Estimated by a model fitted to DFT

* LuPd(100) [Pm-3m] with a NbIr<sub>3</sub>(110) [Pm-3m] overlayer: surrogate r2SCAN+rVV10 work of interfacial separation 4.92 J m-2
* P-3m1 BaMg2Bi2(10-11) on I-42m Zr3GeO8(101): surrogate r2SCAN+rVV10 work of interfacial separation 1.38 J m-2
* CdSe(0001)A [P6<sub>3</sub>mc] with a CuAu(101) [P4/mmm] overlayer: surrogate r2SCAN+rVV10 (remark: this method failed a lab check: work of separation) work of interfacial separation 0.91 J m-2
* YRh<sub>2</sub>(111) [Fd-3m] with a Co(0001) [P6<sub>3</sub>/mmc] overlayer: surrogate r2SCAN+rVV10 work of interfacial separation 3.2 J m-2